interface of AlP0.125As0.875 with Mg0.6875Cd0.3125S grown on GaAs(001)
functional: ML-HSE06 + SOC
remark: this method failed a lab check
conduction band offset of Cd0.3125Mg0.6875S with respect to AlAs0.875P0.125: -0.19 eV

ZnSe/InP on InP(001)
functional: ML-HSE06 + SOC
remark: this method failed a lab check
conduction band offset of InP with respect to ZnSe: -0.29 eV

interface of Ga0.5625In0.4375P with Al0.3125In0.6875P grown on InAs(001)
functional: ML-HSE06 + SOC
remark: this method failed a lab check
conduction band offset of In0.6875Al0.3125P with respect to In0.4375Ga0.5625P: 0.32 eV

interface of Ge0.3125Si0.6875 with Si0.78125Ge0.1875Sn0.03125 grown on Ge(001)
functional: ML-HSE06 + SOC
remark: this method failed a lab check
conduction band offset of Si0.78125Ge0.1875Sn0.03125 with respect to Si0.6875Ge0.3125: -0.04 eV